Estimates for ideal, clean interfaces

ML-estimated r2SCAN+rVV10 run on tetragonal CuGaSe2(101)/tetragonal BaTiO3(110) stack finished: ideal work of separation (W_sep) = 0.59 J/m^2
ML-estimated r2SCAN+rVV10 run on MgCu2-type YPt2(111)/CrB-type NiB(010) stack finished: ideal work of separation (W_sep) = 3.34 J/m^2
ML-estimated r2SCAN+rVV10 run on Au(111) on top of GaN(10−10) (wurtzite type) (remark: this method failed its lab check) finished: separation work = 1.6 J/m^2
ML-estimated r2SCAN+rVV10 run on P6/mmm LaGa2(10-11) on I4/mcm Ta2Si(101) finished: ideal work of separation (W_sep) = 2.81 J/m^2
ML-estimated r2SCAN+rVV10 run on Re(0001) on top of Li-ended LiAlO2(101) (γ-LiAlO2 type) (remark: this method failed a lab check: a work of adhesion's change between two substrates) finished: separation work = 0.75 J/m^2
ML-estimated r2SCAN+rVV10 run on Pnma Ru2Si(010) on P63/mmc MgMoN2(0001) (remark: this method failed a lab check: work of separation) finished: ideal work of separation (W_sep) = 2.24 J/m^2
ML-estimated r2SCAN+rVV10 run on wurtzite-kesterite Ag2ZnSiS4(010)/orthorhombic FeSi2(110) stack finished: ideal work of separation (W_sep) = 1.33 J/m^2
ML-estimated r2SCAN+rVV10 run on orthorhombic LiC(101)/trigonal BaMg2Bi2(10-11) stack finished: ideal work of separation (W_sep) = 0.6 J/m^2
ML-estimated r2SCAN+rVV10 run on orthorhombic Pb2OClF(010)/rhombohedral perovskite CsGeI3(11-20) stack finished: ideal work of separation (W_sep) = 0.25 J/m^2
ML-estimated r2SCAN+rVV10 run on rhombohedral PdCoO2(01-12)/orthorhombic CuTe(001) stack finished: ideal work of separation (W_sep) = 0.55 J/m^2
ML-estimated r2SCAN+rVV10 run on P42/mnm IrO2(100) on P4/mmm FeNi(100) finished: ideal work of separation (W_sep) = 4.25 J/m^2
ML-estimated r2SCAN+rVV10 run on 3C-Ag(111)/tetragonal CaMoO4(101) stack (remark: this method failed a lab check: work of separation) finished: ideal work of separation (W_sep) = 0.57 J/m^2
ML-estimated r2SCAN+rVV10 run on B2 TmTl(111)/hexagonal AlB2(0001) stack finished: ideal work of separation (W_sep) = 2.82 J/m^2
ML-estimated r2SCAN+rVV10 run on Cr(110) on WO2(111) (tugarinovite structure) (remark: this method has passed no lab check, and failed one on pairs that react) finished: separation work = 2.92 J/m^2
ML-estimated r2SCAN+rVV10 run on tetragonal Sn(110)/half-Heusler TaRuSb(110) stack (remark: this method failed a lab check: work of separation) finished: ideal work of separation (W_sep) = 2.26 J/m^2
ML-estimated r2SCAN+rVV10 run on monoclinic Pt3Si(11-1)/palmierite-type Ba3P2O8(0001) stack (remark: this method failed a lab check: work of separation) finished: ideal work of separation (W_sep) = 0.81 J/m^2